All values below are estimates from a machine-learned model of what the named method would give, not calculations or measurements. Some random noise has been added.

Based on ML-estimated DFT (r2SCAN), the work of separation (relaxed, with the impurity staying on whichever surface gives the lower energy) for the Au (111)-on-Ta-terminated Ta2N (0001) interface carrying 5.2e14 carbon atoms per square centimetre (remark: not checked against measurements) is estimated at 2.10 J/m².
For a system consisting of Cu3Au (111) deposited over 0.44 ML of fluorine on Ni2Si (101) (remark: this method has passed no lab check, and failed one on pairs that react), the ML-estimated r2SCAN+rVV10 work of separation (relaxed separated slabs minus the joined interface, per unit area, with the impurity on its preferred side) is 1.1 J/m².
If you need the work of separation after relaxation for Rh (111) on O-terminated PdCoO2 (0001) with 3/4 ML of magnesium where the two meet (remark: not checked against measurements), ML-estimated DFT (r2SCAN) gives 3.2 J/m².
In this work, the relaxed separation work (lower of the values for leaving the impurity on the film or on the substrate) for RuAl (110) on IrO2 (110) with a sheet density of 6.7e14 chlorine atoms per cm² trapped beneath the film (remark: this method has passed no lab check, and failed one on pairs that react) at the ML-estimated r2SCAN+rVV10 level is 0.8 J/m².
Our ML-estimated r2SCAN+rVV10 estimate of the film-substrate work of separation (including relaxation, with the impurity remaining on the surface where it is more stable) for W-terminated WC (0001) coated with RuAl (110), with 13.0 atoms of chlorine per square nanometre at the boundary (remark: this method has passed no lab check, and failed one on pairs that react) is about 1.8 J/m².
